KNa2Tl3Ga4Au2Cl24 in P-1
functional: ML-r2SCAN+rVV10
hole effective mass: 10.1 m_e

ZnAlON in R3m, (10-17) surface
functional: ML-r2SCAN+rVV10
E_vac − E_VBM: 5.52 eV

P21/m HfSe3(001) on Pm-3m LaAlO3(110)
functional: ML-r2SCAN+rVV10 with HSE06 band edges
valence band offset Ev(HfSe3) − Ev(LaAlO3): 1.43 eV

Ag2MgSiTe4 in I-42m, Rb at the Ag position (Rb_Ag)
functional: ML-HSE06
remark: further charges may be stable
ε(0/1+) − Ev: 0.24 eV

V4Fe3SnP7O29 in P-1
functional: ML-r2SCAN+U
G: 57 GPa

HoMn12 in I-4m2, (103) surface
functional: ML-RPBE
ΔE_O (RPBE): -1.89 eV

Mg3PN in R-3c
functional: ML-r2SCAN
electron effective mass: 0.37 m_e

delafossite PtCoO2(0001)/tetragonal Cu2ZnSiTe4(110) interface
functional: ML-r2SCAN+rVV10
remark: this method failed a lab check
W_sep: 3.14 J/m^2

a-Al0.6Hf0.4O1.24N0.31/Si3Ge gate stack
functional: ML-r2SCAN with hybrid band edges
remark: a learned potential made the glass; this method failed a lab check
conduction band offset (Al0.6Hf0.4O1.24N0.31 relative to Si3Ge): 1.57 eV

InGa2AlO6 in C2/c, (110) surface plane
functional: ML-PBEsol
E_vac − E_VBM: 6.99 eV

SrTa3O8 in Amm2
functional: ML-r2SCAN
estimated Eg: 0.00 eV

BaPt3Au in Pc
functional: ML-r2SCAN
room-temperature resistivity: 35.3 μΩ-cm

glassy Te0.72Al0.12Sb0.1Se0.06
functional: ML-r2SCAN+D3
remark: a learned potential made the glass
estimated gap without tail states: 0.99 eV

CsGaTe2 in I-42d, (310) surface plane, from the bulk band edges
functional: ML-r2SCAN
E_vac − E_VBM: 4.68 eV

CdGeAs2 in Imm2
functional: ML-r2SCAN
remark: without LO-TO splitting
highest-frequency Γ mode without LO–TO splitting: 269 cm-1

amorphous Zr70Sr20Ti6Al4 oxide
functional: ML-r2SCAN with HSE06's shift
remark: a learned potential made the glass; this method failed a lab check
estimated Tauc gap energy ET: 4.87 eV

glassy Mg0.83Te0.17
functional: ML-r2SCAN
remark: a learned potential made the glass
mass density: 2.76 g/cm³

Be4O3Se in I-42m, neutral vacancy on the O sublattice (V_O), O-rich chemical potentials
functional: ML-r2SCAN
E_f: 7.32 eV

Tl(0001)/1L SnSe
functional: ML-r2SCAN+rVV10
work per unit area to rigidly separate the interface: 0.54 J/m^2

rhombohedral RbYS2(10-14) covered by B1 LiF(100)
functional: ML-r2SCAN+rVV10 with HSE06 band edges
valence band offset Ev(LiF) − Ev(RbYS2): -4.73 eV

SrN2P2 in P2/m, neutral N vacancy, N-rich
functional: ML-r2SCAN+rVV10
E_f: 2.17 eV

amorphous SiO2–Ta2O5 (95.3 mol% SiO2, 4.7 mol% Ta2O5)
functional: an ML model of a learned potential
mass density: 2.63 g/cm³

bcc Cr(100)/PbFCl-type LaSF(001) interface
functional: ML-r2SCAN+rVV10
remark: this method failed a lab check
W_sep: 1.48 J/m^2

Mn3Ni4Al in Fmmm
functional: ML-r2SCAN
estimated Eg: 0.00 eV